Estimated by a model fitted to DFT

InGaZnO4 (P2/m, monoclinic), calcium atom occupying an indium lattice site paired with a strontium atom occupying a zinc lattice site, long-range-ordered alloy
functional: ML-estimated HSE
remark: shallow levels aren't counted
E(2+/+) - E_VBM: 0 eV

rhombohedral perovskite LaAlO3, magnesium atom occupying an aluminum lattice site paired with a zinc atom occupying an aluminum lattice site
functional: ML-estimated HSE
remark: shallow levels aren't counted
E(0/-) - E_VBM: 0.69 eV

cubic Sc2O3 (Ia-3, cubic), fluorine interstitial defect paired with a potassium interstitial defect
functional: surrogate HSE
remark: shallow levels aren't counted
E(+/0) - E_VBM: 1.01 eV

rocksalt MgO, hydrogen interstitial defect paired with a nitrogen interstitial defect
functional: ML-HSE
remark: shallow levels aren't counted
E(4+/3+) - E_VBM: 0.01 eV